Estimates, from a fitted model

# ML-estimated band gap energy [eV]; ML-estimated room-temperature thermal conductivity [W/(m K)]; ML-estimated melting point [K]
Sr2ZnGe2S7 is 3.27 1.15 1300
KYCdSe3 is 2.55 1.28 1300
La0.7Sc0.3AgO2 is 3.60 3.24 1800
La0.8Gd0.2CrO3 is 3.02 3.45 2600
Sr0.3Pb0.7Se is 1.11 0.89 1300
Ba5InAg7Te10 is 1.20 0.382 1300
Sr(ReO4)2 is 4.08 1.96 970
Hf2Se0.9S0.1N2 is 2.71 7.0 2500